Estimates for ideal, clean interfaces

Formula  Functional  Work of interfacial separation [J m⁻²]
tetragonal Mn2Au(001)/orthorhombic Ti3B4(001)  estimated r2SCAN+rVV10  3.35
tetragonal Sr3Ti2O7(001)/rhombohedral CdCN2(01-12)  estimated r2SCAN+rVV10  0.58